Machine-learning estimates, not calculations

ZrTe2(0001) covered by NiGe(001); ML-predicted r2SCAN+rVV10; interfacial work of separation 0.6 J m-2
ZrRh3(110) covered by Ti2N(110); ML-predicted r2SCAN+rVV10; interfacial work of separation 5.4 J m-2
SrHg(100) covered by Hf5Te4(110); ML-predicted r2SCAN+rVV10; interfacial work of separation 1 J m-2
I4/mmm TiAl3(001) on Pbam Bi2Al4O9(010); ML-predicted r2SCAN+rVV10 (remark: this method failed a lab check: work of separation); interfacial work of separation 1.6 J m-2
Pm-3m Ti3AlC(111) on Fd-3m Si(111); ML-predicted r2SCAN+rVV10 (remark: this method failed a lab check: work of separation); interfacial work of separation 3.5 J m-2
Ti3AlN(100) covered by In(101); ML-predicted r2SCAN+rVV10; interfacial work of separation 2 J m-2
CuGaSe2(101) covered by Nb(110); ML-predicted r2SCAN+rVV10 (remark: this method failed a lab check: work of separation); interfacial work of separation 2.4 J m-2
CeO2(110) covered by Ca3AsN(100); ML-predicted r2SCAN+rVV10; interfacial work of separation 2 J m-2
Ir3Si(101) covered by Ta2Si(101); ML-predicted r2SCAN+rVV10; interfacial work of separation 5.2 J m-2
Cu3Al(100) covered by Ag(100); ML-predicted r2SCAN+rVV10; interfacial work of separation 2.4 J m-2
I4/mcm Cr5B3(001) on Pm-3m YAg(100); ML-predicted r2SCAN+rVV10; interfacial work of separation 3.6 J m-2
Mo2B(101) covered by HoTl(110); ML-predicted r2SCAN+rVV10; interfacial work of separation 3.4 J m-2
Fm-3m Ir2P(110) on Ibam Ba2ZnAs2(010); ML-predicted r2SCAN+rVV10 (remark: this method failed a lab check: work of separation); interfacial work of separation 1.5 J m-2
VIr3(111) covered by NdCd(100); ML-predicted r2SCAN+rVV10; interfacial work of separation 3.8 J m-2
Li2S(110) covered by BaSnO3(100); ML-predicted r2SCAN+rVV10; interfacial work of separation 1.2 J m-2
BaF2(111) covered by Ta2B(101); ML-predicted r2SCAN+rVV10 (remark: this method failed a lab check: work of separation); interfacial work of separation 1.2 J m-2
TiB2(10-12) covered by Hf(10-10); ML-predicted r2SCAN+rVV10; interfacial work of separation 4.6 J m-2
Cmcm NiB(111) on Pm-3m YPd3(100); ML-predicted r2SCAN+rVV10; interfacial work of separation 3.5 J m-2
cubic CuI(110) covered by BaSnF6(11-20); ML-predicted r2SCAN+rVV10; interfacial work of separation 0.2 J m-2
WSi2(110) covered by Rh(111); ML-predicted r2SCAN+rVV10; interfacial work of separation 5.2 J m-2
Ba2PbO4(001) covered by GaP(100); ML-predicted r2SCAN+rVV10; interfacial work of separation 1.1 J m-2
Na(110) bonded to RhSi(001) (FeSi type); ML-predicted r2SCAN+rVV10 (remark: this method has passed no lab check, and failed one on pairs that react); interfacial work of separation 1.5 J m-2
TiSe2(0001) covered by PdTe2(0001); ML-predicted r2SCAN+rVV10; interfacial work of separation 0.3 J m-2
P-3m1 PtTe2(0001) on I4/mcm Ta5Ge3(110); ML-predicted r2SCAN+rVV10; interfacial work of separation 1.9 J m-2